Estimated by a model fitted to DFT

At the ML-r2SCAN+rVV10 level, Fm-3m HfC(100) on P21/c LaVO4(011) (remark: this method failed a lab check: work of separation) shows a work of interfacial separation of 0.6 J m-2.
According to ML-r2SCAN+rVV10, the orthorhombic MoGe2(100)/bct In(101) interface has a work of interfacial separation of 1.7 J m-2.
According to ML-r2SCAN+rVV10, the tetragonal Pt2Si(100)/B1 ThSe(100) interface has a work of interfacial separation of 2.5 J m-2.
According to ML-r2SCAN+rVV10, the cubic LaRu2(110)/monoclinic PbTi3O7(100) interface (remark: this method failed a lab check: work of separation) has a work of interfacial separation of 2 J m-2.
At the ML-r2SCAN+rVV10 level, the hexagonal Ti(0001)/CsCl-type HoMg(100) interface shows a work of interfacial separation of 2.8 J m-2.
According to ML-r2SCAN+rVV10, P42/mnm TaO2(100) on R-3c GaF3(0001) (remark: this method failed a lab check: work of separation) has a work of interfacial separation of 1.6 J m-2.
According to ML-r2SCAN+rVV10, the orthorhombic Bi2MoO6(100)/tetragonal LaCuOS(001) interface has a work of interfacial separation of 0.9 J m-2.
At the ML-r2SCAN+rVV10 level, the cubic NiAl(110)/hexagonal Hf5Si3(10-10) interface shows a work of interfacial separation of 3.7 J m-2.
According to ML-r2SCAN+rVV10, the monoclinic MoO2(100)/tetragonal FePt(001) interface has a work of interfacial separation of 2.4 J m-2.
At the ML-r2SCAN+rVV10 level, Pm-3m NdZn(110) on F-43m CdTe(110) (remark: this method failed a lab check: work of separation) shows a work of interfacial separation of 1.4 J m-2.
According to ML-r2SCAN+rVV10, the β-Co(110)/cubic TmAu(110) interface has a work of interfacial separation of 3.5 J m-2.
At the ML-r2SCAN+rVV10 level, P6/mmm YB2(10-10) on Pm-3m SrTl(111) shows a work of interfacial separation of 2.4 J m-2.
According to ML-r2SCAN+rVV10, the cubic LaSn3(111)/cubic Li2S(111) interface (remark: this method failed a lab check: work of separation) has a work of interfacial separation of 0.5 J m-2.
At the ML-r2SCAN+rVV10 level, the hexagonal NdGa2(0001)/tetragonal Zr3GeO8(001) interface (remark: this method failed a lab check: work of separation) shows a work of interfacial separation of 2.8 J m-2.
At the ML-r2SCAN+rVV10 level, the cubic Pd3Sn(100)/orthorhombic SrZnO2(001) interface (remark: this method failed a lab check: work of separation) shows a work of interfacial separation of 1.7 J m-2.
At the ML-r2SCAN+rVV10 level, the body-centered cubic Li(110)/orthorhombic Ca2SiO4(100) interface (remark: this method failed a lab check: work of separation) shows a work of interfacial separation of 1.1 J m-2.
According to ML-r2SCAN+rVV10, the rhombohedral Sr3P2O8(0001)/trigonal MgO2H2(0001) interface has a work of interfacial separation of 1 J m-2.
At the ML-r2SCAN+rVV10 level, F-43m SiC(111)A on R-3 Ba2BiSbO6(10-11) shows a work of interfacial separation of 2.7 J m-2.
At the ML-r2SCAN+rVV10 level, Pm-3m BaNbO3(111) on P-6m2 GaSe(0001) (remark: this method failed a lab check: work of separation) shows a work of interfacial separation of 0.9 J m-2.
According to ML-r2SCAN+rVV10, the orthorhombic Ta5B6(010)/cubic ZrRu(110) interface has a work of interfacial separation of 5.4 J m-2.
According to ML-r2SCAN+rVV10, Pnma Nb2C(100) on Im-3m Mo(100) has a work of interfacial separation of 5.2 J m-2.
At the ML-r2SCAN+rVV10 level, F-43m GaP(100) on I-4 Cu2ZnSnSe4(100) shows a work of interfacial separation of 2 J m-2.
At the ML-r2SCAN+rVV10 level, Pb(001) on a rutile-type ZnF2(100) substrate (remark: this method has passed no lab check, and failed one on pairs that react) shows a work of separation (WoS) of 0.4 J m-2.
According to ML-r2SCAN+rVV10, the anti-ThCr2Si2-type Gd2BiO2(101)/tetragonal TiAl(001) interface has a work of interfacial separation of 2.8 J m-2.
At the ML-r2SCAN+rVV10 level, the orthorhombic PtSi(100)/cubic Li2Te(111) interface (remark: this method failed a lab check: work of separation) shows a work of interfacial separation of 0.8 J m-2.
According to ML-r2SCAN+rVV10, the cubic PdCu3(111)/cubic Laves phase NdMg2(111) interface has a work of interfacial separation of 2.7 J m-2.
At the ML-r2SCAN+rVV10 level, the tetragonal Pt2Si(112)/tetragonal Si3Ge(110) [diamond structure (100)] interface (remark: this method failed a lab check: work of separation) shows a work of interfacial separation of 2.6 J m-2.
According to ML-r2SCAN+rVV10, C2/m Ti8Se3(20-1) on P-1 Fe3Al2Si3(001) (remark: this method failed a lab check: work of separation) has a work of interfacial separation of 3.9 J m-2.
At the ML-r2SCAN+rVV10 level, the cubic Laves phase LuIr2(111)/B3 AlSb(111)B interface (remark: this method failed a lab check: work of separation) shows a work of interfacial separation of 2.5 J m-2.
According to ML-r2SCAN+rVV10, the tetragonal CuGaS2(101)/α-Ge3N4(10-10) interface has a work of interfacial separation of 1.4 J m-2.
At the ML-r2SCAN+rVV10 level, the orthorhombic Pt2Ge3(001)/hexagonal Be(10-10) interface shows a work of interfacial separation of 2.6 J m-2.
According to ML-r2SCAN+rVV10, the cubic ScSb(100)/cubic ScAl3(111) interface has a work of interfacial separation of 1.5 J m-2.